Estimates, from a fitted model

# ML-estimated volume per atom V₀ [Å³]; ML-estimated Debye temperature [K]; ML-estimated compression modulus [GPa]; ML-estimated coefficient of thermal expansion [10⁻⁶/K]
CsK2Sb0.96N0.04: 39.7 150 15.3 39
B3 Hf2 Zr4: 16.61 360 137 6.8
K2MnP2H6O8: 11.70 350 33.3 23
Na1 O15 Pr1 Si6: 13.80 510 73 6.5
LiMg0.8Zn0.2PO4 (Pnma): 10.06 670 98 12
Cl4 Cs2 H2 O2 Se1: 24.3 140 10.6 41
CsSb3: 43.1 120 12.1 28
hexagonal Bi16 Br3 Pr9 (P6_3/m): 30.2 160 59 17
B1 H9 I3 O6 P1: 14.76 200 13.5 30
Mn0.03Ti0.97O2: 10.68 740 212 7.0
Cu2 Ga1 Tm1: 16.04 280 101 17
Pd0.04Au0.96: 16.87 170 175 15
F6 O9 Ti3 Yb4: 12.10 430 134 9
Er2P3H5S10: 19.47 240 21.6 18
Cr3 N1 Sn1: 12.67 370 154 13
Ge1 Te4 V4: 21.8 230 45.6 14
B1 K1 Mo2 O8: 14.77 290 26.6 25
Tm0.9Y0.1Bi2ClO4: 16.35 280 77 13
H2 Na2 O5 Se1: 12.36 340 28.9 28
Cd1 H6 Mn3 O10: 8.91 450 83 12
LiK5C2Zr2: 31.4 210 20.6 26
Cs1 Fe1 P2 Se7: 28.3 160 19.2 19
Br1 Ir2 Nd1 O4: 15.12 260 102 10
Ge2 Pd1 Rb2: 31.8 160 23.4 28
NiZr2(SN)2: 14.78 380 118 9
InFe6O12: 10.71 530 186 9
O1 Sn8 Ta4: 20.8 230 113 12
triclinic Ba1 H5 N1 O5 Si7 (P-1): 14.85 350 30.3 14
As2 Ca2 Co2 Cu1 O2: 14.77 300 87 15
Li1 P1 S4 Sr1: 22.8 290 32.7 17
La3 N5 S2 Ta2: 16.35 370 135 10
Ba1 Ga1 Na1 Te3: 34.1 160 22.4 21